Properties predicted by machine learning for materials that may not exist (not simulated directly):

CuRu2La2 (P312, #149) | ML-r2SCAN | CIE L*: 80.2
AuTlH2F8 (C2/m, #12) | ML-r²SCAN shifted to the HSE06 gap | RI at 589 nm: 1.65
Cr2Be4OF18 (P63, #173) | ML-r²SCAN+U | ΔE to next CB (same spin): 0.01 eV
Li2Mn2O7 (C2/c) | ML-r²SCAN+U | electron effective mass along [001]: 3.9 m_e
Ag7Ga14Ti6Ba7Ge8 (I-43m, #217) | ML-r2SCAN | ε2 at 1.5 eV excluding the intraband (Drude) term: 27.0
In0.4375Ga0.5625P0.1875Sb0.8125/In0.6875Ga0.3125As0.4375P0.5625 heterojunction, strained to GaSb (110) | ML-HSE06 + SOC | estimated bandgap of In0.6875Ga0.3125As0.4375P0.5625: 0.408 eV
CuSr2F7 (C2/c, #15) | ML-r2SCAN | ΔE to next CB (same spin): 0.01 eV
VO6F2 (P-1) | ML-r²SCAN+rVV10 | ∂Eg/∂p: -21 meV/GPa
NpInPd2Br8 (P2/m, #10) | ML-r²SCAN+rVV10 | magnetic moment: 0.001 Bohr magnetons per atom
VMgBa2O6 (P-1, #2) | ML-r2SCAN | DOS at the Fermi level (SOC included): 0.457 per eV per atom
Ca4ScV3N8 (R-3m) | ML-r2SCAN | ε2 at 0.5 eV excluding the intraband (Drude) term: 9.5
Pa2O2SeS2 (R-3m, #166) | ML-r²SCAN+rVV10 shifted to the HSE06 gap | birefringence at 589 nm: 0.40
Fe2Tb2Ra (Cmc21, #36) | ML-r²SCAN+rVV10 | electronic DOS at the Fermi energy: 0.79 per eV per atom
Au2Sc3Si4 (C2/m, #12) | ML-r2SCAN | elastic stiffness C13: 68 GPa
Mo6Sn2Fe3ErS10 (P312, #149) | ML-r2SCAN | ε2 at 1 eV excluding the intraband (Drude) term: 7.8
BaH6C2N4O5 (P3) | ML-r²SCAN+rVV10 shifted to the HSE06 gap | long-wavelength birefringence: 0.124
Bi2MgK4 (R-3m, #166) | ML-r²SCAN+rVV10 | phonon free energy at 600 K: -259 meV per atom
TaLi4N3 (Ibca, #73), temperature: 300 K | ML-r2SCAN | specific-heat-weighted anharmonic phonon linewidth in percent of frequency: 2.13
P63/mmc C (0001)/P21/c Ag2SiS3 (001) interface | ML-r²SCAN+rVV10 with HSE06 band edges (remark: this method failed a lab check) | EF − Ev at the interface: 1.40 eV
Zn4CdTe4Se (Imm2, #44), Al_Zn center, in the growth limit that most favours this defect | ML-r²SCAN+rVV10 with HSE06 band edges (remark: further charges may be stable) | energy of formation for net charge +1 with the electron chemical potential at the VBM: -0.76 eV
I4/mcm Mo2B (001)/Pm-3m NbIr3 (110) junction | ML-r²SCAN+rVV10 | work function difference (Mo2B minus NbIr3): 0.35 eV
TaGe (Im-3m, #229) | ML-r2SCAN | average sound velocity: 2.70 km s⁻¹
IrGa12NbMn2 (Amm2, #38) | ML-r2SCAN | ħω_p,min: 1.97 eV
Sn4Sb (C2/m, #12) | ML-r2SCAN | average sound velocity: 2.06 km s⁻¹